Task: estimate the ML-DFT-r2SCAN result for Y4As3Ge (I4/mmm).
Answer: DOS at the Fermi level 0.323 per eV per atom

Q: What does ML-DFT-r2SCAN give for SrBa4S4 (P3m1)?
A: The energy of cohesion is 4.53 eV atom⁻¹.

Task: estimate the ML-DFT-r2SCAN result for Sc3Pt4Ge4 (Immm).
Answer: reflectance at 450 nm 49.2 %

Q: What does ML-DFT-r2SCAN give for GaBiSc4Se2 (P2/m)?
A: The lowest plasmon energy ħω_pl is 16.3 eV.